These calculated values have been blurred a little, so none is exact

1. rutile titania (P42/mnm), lanthanum hopping between interstitial positions, q = +3: approximate r2SCAN (remark: The r2SCAN search in the smaller supercell gave a path whose top lies 0.3 eV above this path's highest saddle in that same cell; r2SCAN's barrier changed by -0.38 eV from the smaller supercell to the larger, so it may not be converged in the cell's size; In r2SCAN a form with the displaced host atom further from the guest, or the host further rearranged, lies up to 0.7 eV below the lowest compact form) migration energy (Em) for three-dimensional transport 1.66 eV
2. WSe2 (P63/mmc), Ga migration by the interstitial mechanism, bulk 2H, charge +1: approximate r2SCAN (remark: r2SCAN's barrier changed by -0.13 eV from the smaller supercell to the larger, so it may not be converged in the cell's size) migration barrier within the (0 0 1) plane 2.01 eV
3. AlN (P63mc), Ni migration by the interstitial mechanism, wurtzite, charge 0: approximate r2SCAN migration barrier within the (0 0 1) plane 0.21 eV
4. orthorhombic yttrium trifluoride (Pnma), chromium hopping between interstitial positions, q = 0, unpaired electrons: 4: approximate r2SCAN migration barrier height along [0 1 0] 0.58 eV
5. polar orthorhombic hafnium dioxide (Pca21), indium–vacancy pair moving on the hafnium sublattice, q = -5: approximate r2SCAN (remark: The guest and the vacancy have formal charges of one sign, so they may repel, and be kept together only by the definition; The r2SCAN search in 96 sites also met a path whose top is at only about 2.2 eV) migration barrier within the (0 1 0) plane 2.59 eV
6. GeO2 (P42/mnm), La migration by the vacancy mechanism, rutile, on Ge's site, paired with a vacancy of Ge, charge -5: approximate r2SCAN migration barrier height along [0 0 1] 3.01 eV
7. ZrSiO4 (I41/amd), B migration by the interstitial mechanism, zircon-type, charge +3: approximate HSE06 migration barrier height along [0 0 1] 0.52 eV
8. fcc metallic rhodium (Fm-3m), nickel–vacancy pair moving on the rhodium sublattice: approximate r2SCAN migration energy (Em) for three-dimensional transport 1.47 eV